Machine-learning estimates, not calculations

With ML-estimated HSE06, we obtain for Nbᵢ migration in SiC (silicon carbide) (P6₃mc) (4H, q=+3) a migration barrier of 2.55 eV.
With ML-predicted HSE06, we obtain for Fᵢ migration in SiO₂ (silicon dioxide) (P3₂21) (α-quartz, q=+1) a migration barrier of 1.54 eV.
With ML-predicted HSE06, we obtain for Pt migration by the interstitial mechanism in AlN (P63mc) (wurtzite, charge +2) a migration barrier of 1.68 eV.
With ML-HSE06, we obtain for Ta migration by the interstitial mechanism in BAs (F-43m) (zinc-blende, charge +3) a migration barrier of 2.53 eV.
Calculations on Ta migration by the interstitial mechanism in TiO2 (P42/mnm) (rutile, charge +5) with ML-predicted r2SCAN yield a migration barrier of 1.29 eV.
With ML-r2SCAN, we obtain for Gaᵢ migration in LaAlO₃ (LAO) (R3̄c) (rhombohedral, q=+1) a migration barrier of 1.05 eV.
Calculations on Taᵢ migration in GaAs (gallium(III) arsenide) (q=+1) with surrogate r2SCAN yield a migration barrier of 1.57 eV.
With surrogate r2SCAN, we obtain for Niᵢ migration in ZrO₂ (zirconium dioxide) (P2₁/c) (monoclinic, q=+3) a migration barrier of 3.15 eV.
Calculations on Te migration by the vacancy mechanism in Al2O3 (C2/m) (θ-phase, on O's site, paired with a vacancy of O, charge +2) with ML-r2SCAN yield a migration barrier of 2.93 eV.
Calculations on As migration by the interstitial mechanism in Sc2O3 (Ia-3) (bixbyite, charge -1) with ML-estimated HSE06 yield a migration barrier of 1.22 eV.
With ML-predicted HSE06, we obtain for Be migration by the interstitial mechanism in GaSb (F-43m) (zinc-blende, charge +2) a migration barrier of 0.51 eV.
Calculations on diffusion of the N_O-V_O complex in In₂O₃ (indium(III) oxide) (Ia3̄) (bixbyite, q=-1) with surrogate r2SCAN yield a migration barrier of 2.38 eV.